Surrogate-model predictions

## Mo5Si3(110) on top of Er(0001)
surrogate r2SCAN+rVV10 results
work of separation: 3.62 J/m²

## ZnSe(100) on top of Sb2Se3(100)
surrogate r2SCAN+rVV10 results
work of separation: 0.38 J/m²

## CoSn(0001) on top of NbRu(101)
surrogate r2SCAN+rVV10 results
work of separation: 4.72 J/m²

## Nb4AlC3(0001) on top of Ni(111)
surrogate r2SCAN+rVV10 results
work of separation: 5.02 J/m²